formula & space group & method & result \\
\hline
Hf₂TiN₄ & Pbam, orthorhombic & ML-HSE06 & mean atomic volume 11.0 Å^3/atom \\
BaMgCuPdRh₁₀ & Cmc2₁, orthorhombic & ML-r²SCAN & lowest volume plasmon energy E_p 9.8 eV \\